Surrogate-model predictions

## C2/m MgV2O6(10-1) on Pmmm KAuO2(011)
ML-estimated r²SCAN+rVV10 results
work of separation: 0.64 J/m²

## tetragonal Ba4As2O (110)/rhombohedral GeSb2Te4 (0001)
ML-estimated r²SCAN+rVV10 results
work of separation: 0.44 J/m²